# Estimates from a network trained on simulations for materials that may not exist

Formula	Symmetry	Case	Theory	Remark	Result
Cs10AlO5	Pnnm	-	ML-r²SCAN+rVV10	-	elastic shear modulus 4.25 GPa
I41/amd TbPO4(100) on R-3m KLaS2(0001)	-	-	ML-r²SCAN+rVV10 with HSE06 band edges	4f levels left out	VBO (TbPO4 relative to KLaS2) -5.51 eV
NdInN2	Pna2_1	-	ML-r2SCAN	4f levels left out	predicted energy gap 1.58 eV
ScCl3(0001)/MgSiAs2(110) interface	-	-	ML-r²SCAN+rVV10	this method failed a lab check	separation work 0.18 J m-2
amorphous Te-Se-Ni (24 at.% Se and 15 at.% Ni, balance Te)	-	-	ML-r²SCAN+rVV10	a learned potential made the glass	density ρ 5.50 g/cm^3
MgBr2(0001)/AlF3(01-12) heterojunction	-	-	ML-r²SCAN+rVV10 with HSE06 band edges	-	VBO (MgBr2 relative to AlF3) 5.27 eV
HfGaHgB2O7	P4_2/n	-	ML-r2SCAN	-	ε∞ (r2SCAN) 4.06
Rb2ZnCl4(010) with a Cu3Sn(021) overlayer	-	-	ML-r²SCAN+rVV10 with HSE06 band edges	this method failed a lab check	n-type Schottky barrier height 2.26 eV
Au(111)/Li2O(111) interface, fit 2	-	-	ML-r²SCAN+rVV10	this method failed a lab check	separation work 0.64 J m-2
SrZrO2Te	P4mm	(001) facet	ML-r2SCAN	-	ionization potential (IP) 5.98 eV
ordered Nb0.5Ta2.5Mo2	P4/mmm	-	ML-r2SCAN	-	elastic shear modulus 65 GPa
FeCo2Si/ZnSe(110) Schottky junction	-	-	ML-r2SCAN	-	interface energy per unit area 2.33 J m-2
SrB8As2PtO6	P1	-	ML-r2SCAN	-	predicted energy gap 1.25 eV
Sn2MoO6	F-43m	-	ML-HSE06	-	predicted energy gap 1.60 eV
TlSbO4	Cmmm	-	ML-r2SCAN	-	mh* 1.75 m₀
LiO(11-20)/CaS(100) heterojunction	-	-	ML-r²SCAN+rVV10 with HSE06 band edges	-	VBO (LiO relative to CaS) -1.30 eV
AgAsWO6	R3	-	ML-r2SCAN	-	static dielectric constant 23.8
Be2Cd6InRhS11	Pnma	temp. 300 K	ML-r2SCAN	-	monoisotopic lattice thermal conductivity 2.81 W m⁻¹ K⁻¹
Li5Cu35SbP7S32	P3	-	ML-r2SCAN	-	E_f -0.41 eV atom⁻¹
Na4Cu3FeO8	P-1	-	ML-r2SCAN	-	orientation-averaged linear expansion coefficient α(300 K) 15.2 ppm/K
Sr3Lu8ZnH16O8	I4/mmm	-	ML-r2SCAN	-	elastic shear modulus 58 GPa
GaAsP (50% P)/GaAs0.5625P0.25Sb0.1875 heterojunction (substrate: GaAs(001))	-	-	ML-HSE06 + spin-orbit coupling	this method failed a lab check	CBO (GaAs0.5625P0.25Sb0.1875 relative to GaAs0.5P0.5) -0.13 eV
NiV2Se4	C2/m	(40-1) facet	ML-r2SCAN	-	surface energy per unit area 0.42 J m-2
Co3Pd2Pt6Rh	P4/mmm	-	ML-r2SCAN	-	intraband plasma frequency 5.89 eV
KNO3(11-20)/Rb2Se(111) heterojunction	-	-	ML-r²SCAN+rVV10 with HSE06 band edges	-	VBO (KNO3 relative to Rb2Se) -3.54 eV
SnSe2I12	C2/m	-	ML-r²SCAN+rVV10	-	incompressibility 12.3 GPa
GaAsP (31.25% P)/CdMgSe (12.5% Cd) heterojunction (substrate: InP(001))	-	-	ML-HSE06 + spin-orbit coupling	this method failed a lab check	VBO (GaAs0.6875P0.3125 relative to Cd0.125Mg0.875Se) 1.68 eV
two-layer MoNCl3 slab	-	-	ML-r²SCAN+rVV10	this method failed a lab check	interfacial work of separation 0.161 J m-2
InAlAs (50% In)/InAlAs (68.75% In) heterojunction (substrate: GaSb(001))	-	-	ML-HSE06 + spin-orbit coupling	this method failed a lab check	CBO (In0.6875Al0.3125As relative to In0.5Al0.5As) -0.23 eV
LiBr(100)/Sm2O2Se(01-11) heterojunction	-	-	ML-r²SCAN+rVV10 with HSE06 band edges	4f levels left out	VBO (LiBr relative to Sm2O2Se) -1.67 eV
YMg3V5In4Ir	C2/m	-	ML-r2SCAN	-	elastic shear modulus 48.5 GPa
ordered Zr1.2Ti1.8WN6	I4_1/amd	-	ML-r2SCAN	-	E_f -1.29 eV atom⁻¹